Learned estimates of DFT results for materials that may not exist (not calculations)

When Tb2Ta2Fe19C5 [Pmm2] is calculated with ML-r2SCAN meta-GGA (remark: 4f levels left out), the estimated bandgap is 0.0 eV.
We ran ML-r2SCAN meta-GGA on SrNiTiS3 [Cmcm] and found that its estimated bandgap is 0.0 eV.
We ran ML-r2SCAN meta-GGA on Hf4AuPN2 [P-6m2] and found that its estimated bandgap is 0.0 eV.
We ran ML-r2SCAN+U on Ra2Sn3O8 [C2/c] and found that its estimated bandgap is 2.6 eV.
When La2Ta2O7Br2 [C2/m] is calculated with ML-r2SCAN meta-GGA, the estimated bandgap is 2.9 eV.
We ran ML-r2SCAN meta-GGA on Lu2ZnO4 [Cmc21] and found that its estimated bandgap is 2.9 eV.
We ran ML-r2SCAN meta-GGA on AcPd4Ge [Pmmm] and found that its estimated bandgap is 0.0 eV.
We ran ML-r2SCAN meta-GGA on CaIn6Sn [P4/mmm] and found that its estimated bandgap is 0.0 eV.
When Ba8CuAu2N [Cmmm] is calculated with ML-r2SCAN meta-GGA, the estimated bandgap is 0.0 eV.
We ran ML-r2SCAN meta-GGA on YHfSn4SiNbO16 [P-42m] and found that its estimated bandgap is 2.9 eV.
We ran ML-r2SCAN meta-GGA on MnAgRuLi [P4mm] and found that its estimated bandgap is 0.0 eV.
We ran ML-r2SCAN+rVV10 on CaAlSiN3 [Cc] and found that its estimated bandgap is 4.2 eV.